Task: estimate the ML-r2SCAN+rVV10 result for Rb₂NaCoBr₆ in P3̄m1.
Answer: hole effective mass 2.7 m_0